ML estimates for real and hypothetical materials (not simulated directly)

Within an ML model of a dielectric-dependent hybrid + spin-orbit coupling, BaZr0.5Sn0.5O3/Sr0.5Pb0.5HfO3 on BaTiO3(001) (remark: this method failed a lab check) is found to have a hole barrier from the first layer into the second of -1.25 eV.
LaScO3/PbSnO3 on SrTiO3(001) was studied in an ML model of a dielectric-dependent hybrid + spin-orbit coupling (remark: this method failed a lab check), where its hole barrier from the first layer into the second equals -0.49 eV.
Within an ML model of a dielectric-dependent hybrid + spin-orbit coupling, Sr0.5Pb0.5Zr0.5Sn0.5O3/LaGa0.5Sc0.5O3, pseudomorphic on KTa0.25Nb0.75O3(001) (remark: this method failed a lab check) is found to have a hole barrier from the first layer into the second of 0.61 eV.
Within an ML model of a dielectric-dependent hybrid + spin-orbit coupling, β-Al0.75Ga1.25O3/β-Al1.25Ga0.75O3, pseudomorphic on β-Al0.5Ga1.5O3(−201) (remark: this method failed a lab check) is found to have a hole barrier from the first layer into the second of 0.17 eV.
Within an ML model of a dielectric-dependent hybrid + spin-orbit coupling, PbSn0.5Ti0.5O3/SrSnO3, pseudomorphic on YAl0.5Lu0.5O3(001) (remark: this method failed a lab check) is found to have a hole barrier from the first layer into the second of 1.57 eV.
Within an ML model of a dielectric-dependent hybrid + spin-orbit coupling, KTa0.25Sb0.75O3/Ba0.5Sr0.5HfO3, pseudomorphic on PbSnO3(001) (remark: this method failed a lab check) is found to have a hole barrier from the first layer into the second of 0.00 eV.
SrTiO3/AgSbO3, pseudomorphic on BiAl0.25Sc0.75O3(001) was studied in an ML model of a dielectric-dependent hybrid + spin-orbit coupling (remark: this method failed a lab check), where its hole barrier from the first layer into the second equals -0.39 eV.
La0.5Y0.5Al0.25In0.75O3/La0.5Bi0.5Al0.25In0.75O3 on SrZrO3(001) was studied in an ML model of a dielectric-dependent hybrid + spin-orbit coupling (remark: this method failed a lab check), where its hole barrier from the first layer into the second equals -0.54 eV.
Within an ML model of a dielectric-dependent hybrid + spin-orbit coupling, KNbO3/SrHfO3 on LaScO3(001) (remark: this method failed a lab check) is found to have a hole barrier from the first layer into the second of 0.62 eV.
Within an ML model of a dielectric-dependent hybrid + spin-orbit coupling, Sr0.5Pb0.5Sn0.5Ti0.5O3/BaSnO3, pseudomorphic on KTa0.75Nb0.25O3(001) (remark: this method failed a lab check) is found to have a hole barrier from the first layer into the second of 1.39 eV.
SrSnO3/KTaO3, pseudomorphic on PbZr0.5Hf0.5O3(001) was studied in an ML model of a dielectric-dependent hybrid + spin-orbit coupling (remark: this method failed a lab check), where its hole barrier from the first layer into the second equals -0.53 eV.
β-AlGaO3/β-Al1.5In0.25Ga0.25O3 on β-Al0.5Ga1.5O3(001) was studied in an ML model of a dielectric-dependent hybrid + spin-orbit coupling (remark: this method failed a lab check), where its hole barrier from the first layer into the second equals 0.15 eV.
Within an ML model of a dielectric-dependent hybrid + spin-orbit coupling, PbTiO3/LaGa0.25Sc0.75O3, pseudomorphic on KNbO3(001) (remark: this method failed a lab check) is found to have a hole barrier from the first layer into the second of 1.08 eV.
LaSc0.25Y0.75O3/NaSbO3, pseudomorphic on SrTiO3(001) was studied in an ML model of a dielectric-dependent hybrid + spin-orbit coupling (remark: this method failed a lab check), where its hole barrier from the first layer into the second equals 0.82 eV.
β-Al0.75Ga1.25O3/β-AlGaO3, pseudomorphic on β-Ga2O3(010) was studied in an ML model of a dielectric-dependent hybrid + spin-orbit coupling (remark: this method failed a lab check), where its hole barrier from the first layer into the second equals 0.03 eV.
β-Al1.5In0.5O3/β-AlIn0.5Ga0.5O3, pseudomorphic on β-AlGaO3(010) was studied in an ML model of a dielectric-dependent hybrid + spin-orbit coupling (remark: this method failed a lab check), where its hole barrier from the first layer into the second equals -0.21 eV.